## Pt (space group Fm-3m), dilute P solute
ML-r2SCAN results
heat of solution from its element: 0.37 eV

## RuSr gate electrode on a-Al2O3, with 7 O/nm² at the interface
ML-r2SCAN results
remark: a learned potential made the glass
unrelaxed work of separation: 2.20 J/m²

## Sc4SbP3 (space group I4/mmm)
ML-r2SCAN results
phonon-limited resistivity at 300 K: 21.1 μΩ cm

## AuSbSe (space group Pc)
ML-G0W0 with spin-orbit coupling results
predicted band gap: 0.58 eV

## β-Ga2O3 (-201)/RhGa interface
ML-r2SCAN results
interface energy: 1.44 J/m²

## In0.5Al0.5P/In0.25Al0.75As0.75P0.25 on GaAs0.125P0.875(001)
ML-HSE06 with spin–orbit coupling results
remark: this method failed a lab check
electron barrier from the first layer into the second: -0.06 eV

## aluminum fluoride (space group R-3c)
ML-r2SCAN, quasi-harmonic to first order results
mean linear thermal expansion at 300 K by r2SCAN: 17.7 10⁻⁶/K

## Al2InSb3 (space group F-43m)
ML-r2SCAN+rVV10 results
shear modulus: 28.2 GPa

## cobalt-titanium-zirconium-hafnium amorphous alloy (53 at.% Co, 23 at.% Ti, 18 at.% Zr and 6 at.% Hf)
ML-r2SCAN results
remark: a learned potential made the glass
formation energy: -0.12 eV/atom

## INaO6Si (space group P2_1/c)
ML-r2SCAN results
predicted band gap: 3.14 eV

## BaNi4P2 (space group P42/mnm)
ML-r2SCAN results
predicted band gap: 0.00 eV

## AsMgPSn (space group Pna2_1), phosphorus vacancy
ML-DD-RSH-CAM results
remark: further charges may be stable
transition level above valence band (+1/0): 0.82 eV

## a-Si20.7Y10.3Ta4.6O56N8.4
ML-r2SCAN results
remark: a learned potential made the glass
formation energy: -2.90 eV/atom

## CdCl8Li6 (space group Fm-3m)
ML-r2SCAN+rVV10 results
formation energy: -1.96 eV/atom

## (100) AgH4C6N3 surface (space group P4_122)
an ML model of the study of adsorption in HSE06+D4 (starting from r2SCAN+rVV10's structures) results
adsorption energy of CO by HSE06+D4: -0.38 eV

## 2L-(ICl)2SeCl4
ML-r2SCAN+rVV10 results
remark: this method failed a lab check
work of separation: 0.229 J/m²

## In0.125Ga0.875As0.0625P0.9375/AlAs1−xPx (x = 0.875) heterojunction, strained to AlAs0.75P0.25 (001)
ML-HSE06 with spin–orbit coupling results
remark: this method failed a lab check
hole barrier from the first layer into the second: 0.54 eV

## cesium nickel ferrocyanide (space group Fm-3m)
ML-r2SCAN results
remark: without LO-TO splitting
highest zone-center phonon frequency: 2222 cm-1

## Al6Co3Ga3O19Sr (space group P6_3mc)
ML-r2SCAN results
hole mass: 11.9 m_e

## Al3Be3Cu3S9Se4Sn2 (space group P2_1), temperature: 300 K
ML-r2SCAN results
isotopically pure lattice thermal conductivity: 5.4 W/(m K)

## Rb2S4Se (space group P2_1/c)
ML-r2SCANh results
static dielectric constant: 6.42

## Fe (110) deposited on orthorhombic perovskite-type SrHfO3 (001)
ML-r2SCAN+rVV10 with HSE06 band edges results
electron barrier: 1.64 eV

## manganese(II) iodide (space group C2/m)
ML-HSE06 results
electronic permittivity: 4.57

## Ba21Cu4Ni6Pt35 (space group P63mc)
ML-r2SCAN results
predicted band gap: 0.00 eV